Output of a DFT surrogate for materials that may not exist:

## amorphous Hf–Si–Al–O (29.1 at.% Hf, 3.4 at.% Si, 1 at.% Al and 66.5 at.% O)
ML-r2SCAN with HSE06's shift results
remark: a learned potential made the glass; this method failed a lab check
refractive index at 633 nm: 2.030

## amorphous SiCNTe (atomic ratio Si:C:N:Te = 29:42:21:8, density 2.547 g/cm³)
ML-r2SCAN with HSE06's shift results
remark: a learned potential made the glass; this method failed a lab check
refractive index at 633 nm: 2.69

## amorphous Hf74Sr26 oxide
ML-r2SCAN with HSE06's shift results
remark: a learned potential made the glass; this method failed a lab check
refractive index at 633 nm: 1.978

## amorphous Al–Hf–O (26.8 at.% Al, 11 at.% Hf and 62.2 at.% O)
ML-r2SCAN with HSE06's shift results
remark: a learned potential made the glass; this method failed a lab check
refractive index at 633 nm: 1.821

## amorphous Si65Ca25B10 oxynitride with 40% N
ML-r2SCAN with HSE06's shift results
remark: a learned potential made the glass; this method failed a lab check
refractive index at 633 nm: 1.746

## amorphous Mg70H30 at 2.196 g/cm³
ML-r2SCAN with HSE06's shift results
remark: a learned potential made the glass; this method failed a lab check
refractive index at 633 nm: 2.639

## amorphous Hf–Nb–Si–O (25.4 at.% Hf, 4.9 at.% Nb, 2.3 at.% Si and 67.5 at.% O)
ML-r2SCAN with HSE06's shift results
remark: a learned potential made the glass; this method failed a lab check
refractive index at 633 nm: 2.083

## amorphous Nb–Si–O (19 at.% Nb, 11.2 at.% Si and 69.8 at.% O)
ML-r2SCAN with HSE06's shift results
remark: a learned potential made the glass; this method failed a lab check
refractive index at 633 nm: 1.879